# Properties predicted by machine learning for real and hypothetical materials (not calculations)

Calculations on a (100)-oriented Rh2Nb6Ti surface (C2/m) with ML-r²SCAN yield a WF of 4.08 eV.
Calculations on a (111)-oriented SnPdGe surface (F-43m) with ML-r²SCAN yield a WF of 4.40 eV.
Calculations on the (201) surface of AcSi2 (P42/mmc) with ML-r2SCAN+rVV10 yield a WF of 3.49 eV.
With ML-r²SCAN, we obtain for a (010)-oriented Cu2Pt4Co surface (Cmmm) a WF of 5.26 eV.
With ML-r²SCAN, we obtain for a (201)-oriented TaSc2Ge2 surface (P4/mbm) a WF of 4.06 eV.
With ML-r²SCAN, we obtain for a (10-17)-oriented Cu2Co7Y3 surface (R-3m) a WF of 3.43 eV.
Calculations on the (110) surface of NbPd7Pt4 (P-1) with ML-r²SCAN yield a WF of 5.00 eV.
With ML-r²SCAN, we obtain for a (010)-oriented Rh4AgAlMn2 surface (Fmmm) a WF of 4.60 eV.